# Machine-learning estimates for possibly hypothetical materials

| formula | theory | result |
|---|---|---|
| Pmn21 Cu2MgSiS4(110) on Pm-3m SrTiO3(110), fit 4 | ML-r2SCAN+rVV10 with HSE06 band edges | valence band offset (Cu₂MgSiS₄ relative to SrTiO₃) 2.08 eV |
| SrGeTeO₆(0001)/hexagonal CdSe(112̄0) junction | ML-r2SCAN+rVV10 with HSE06 band edges | valence band offset (SrGeTeO₆ relative to CdSe) -0.95 eV |
| F-43m ZnSe(110) on Fm-3m NaF(100) | ML-r2SCAN+rVV10 with HSE06 band edges | valence band offset (ZnSe relative to NaF) 3.86 eV |
| ZnSnF₆(011̄2)/GaAs(111)B junction | ML-r2SCAN+rVV10 with HSE06 band edges | valence band offset (ZnSnF₆ relative to GaAs) -5.87 eV |